Estimated by a model fitted to DFT

According to ML-predicted HSE06, a complex of a Be substitutional on Si and interstitial Na in 4H-silicon carbide has a binding energy E$_{b}$ for ($\mathrm{Be_{Si}}$-$\mathrm{Na_{i}}$)$^{0}$ from $\mathrm{Be_{Si}}^{-1}$ + $\mathrm{Na_{i}}^{+1}$ (positive = bound) of 1.12 eV.